- a-(ZnO)0.675(Ga2O3)0.265(Y2O3)0.06: ML-r2SCAN (remark: a learned potential made the glass) low-frequency dielectric constant 12.8
- a-(SiO2)0.851(Ga2O3)0.149: ML-r2SCAN (remark: a learned potential made the glass) low-frequency dielectric constant 4.90
- amorphous As46Se35Ge19: ML-r2SCAN (remark: a learned potential made the glass) low-frequency dielectric constant 12.4
- a-Ge29Te42Se29 (at.%): ML-r2SCAN (remark: a learned potential made the glass) low-frequency dielectric constant 16.6
- a-(TiO2)0.958(Y2O3)0.042: ML-r2SCAN (remark: a learned potential made the glass) low-frequency dielectric constant 31.5
- a-Sc32Se68 (at.%): ML-r2SCAN (remark: a learned potential made the glass) low-frequency dielectric constant 18.9
- amorphous Zr56Al23Hf21 oxynitride with 17% N: ML-r2SCAN (remark: a learned potential made the glass) low-frequency dielectric constant 21.5
- a-Hf0.75W0.25O1.868N0.255: ML-r2SCAN (remark: a learned potential made the glass) low-frequency dielectric constant 18.0
- amorphous As32Si57Te11: ML-r2SCAN (remark: a learned potential made the glass) low-frequency dielectric constant 14.0
- a-Zr25Ge32B32N11 (at.%, density 2.307 g/cm³): ML-r2SCAN (remark: a learned potential made the glass) low-frequency dielectric constant 19.9
- amorphous Ba52Sn48 oxide: ML-r2SCAN (remark: a learned potential made the glass) low-frequency dielectric constant 13.8
- a-(B2O3)0.66(La2O3)0.34: ML-r2SCAN (remark: a learned potential made the glass) low-frequency dielectric constant 11.3